Surrogate-model predictions

ML-estimated HSE predicts that Sc on Si's site next to Zn on Si's site in α-quartz SiO2 (P3221) has a binding energy of the complex (> 0 is attractive) for Sc_Si⁻ + Zn_Si²⁻ ⇌ (Sc_Si–Zn_Si)³⁻ of -1.89 eV.
surrogate r²SCAN predicts that diffusion of interstitial Sn in zincblende ZnTe (F4̄3m) (q = +4) has a migration barrier of 1.49 eV.
ML-estimated HSE gives a Na–Mg defect pair (NaB–MgB) in zincblende BN (remark: shallow levels aren't counted) a (0/-) defect level above the top of the valence band of 1.23 eV.
ML-HSE predicts that a P–Ca defect pair (PO–CaSn) in cassiterite (SnO₂) has a binding energy of the complex (> 0 is attractive) for Fermi level at the conduction band minimum of -0.11 eV.
surrogate HSE predicts that a C–Be defect pair (Cᵢ–Be_Al) in wurtzite AlN (P6₃mc) has a binding energy of the complex (> 0 is attractive) for Be_Al⁻ + Cᵢ²⁺ ⇌ (Be_Al–Cᵢ)⁺ of 3.03 eV.
ML-predicted HSE predicts that a H–La defect pair (Hᵢ–La_Si) in beta-Si₃N₄ (remark: shallow levels aren't counted) has a (+/0) defect level above the top of the valence band of 0.47 eV.
ML-r²SCAN gives diffusion of interstitial Cr in θ-Al₂O₃ (C2/m) (q = +1) a migration barrier of 0.4 eV.
ML-HSE gives a Lu–Cu defect pair (LuHf–CuHf) in HfO₂ (Pca2₁) (remark: shallow levels aren't counted) a (2-/3-) defect level below the bottom of the conduction band of 4 eV.
estimated HSE predicts that a Li–S defect pair (Liᵢ–S_Si) in Si-I (remark: shallow levels aren't counted) has a (2+/+) defect level above the top of the valence band of 0.06 eV.
estimated HSE predicts that C on O's site next to interstitial Cu in MgO (Fm-3m) (remark: shallow levels aren't counted) has a (5+/4+) defect level above the top of the valence band of 0.92 eV.
ML-predicted HSE predicts that a Te–Ca defect pair (TeO–CaGa) in ZnGaInO₄ (P2/m) (ordered alloy structure) (remark: shallow levels aren't counted) has a (4+/3+) defect level above the top of the valence band of 0.39 eV.
ML-estimated HSE predicts that a N–As defect pair (NO–AsZr) in baddeleyite (ZrO₂) has a binding energy of the complex (> 0 is attractive) for As_Zr³⁻ + N_O⁻ ⇌ (As_Zr–N_O)⁴⁻ of -0.55 eV.